# Surrogate-model predictions for real and hypothetical materials

We ran ML-r²SCAN on NaY2TeRuO9 (space group P-42m, #111) and found that its m*_DOS (electrons) is 6 m0. When CaMoO4 (space group I41/a) (at 300 K) is calculated with ML-r²SCAN, the κ_lat is 4 W/m-K. When a-Si-Y-Al-O (cation ratio Si:Y:Al = 59:26:15) is calculated with ML-r²SCAN+rVV10 (remark: a learned potential made the glass), the ⟨CN_cation⟩ is 4.7. We ran ML-r²SCAN on Y4Ga24CuSn4Ir (space group Im-3m, #229) and found that its ε″ (interband, 1.25 eV) is 59.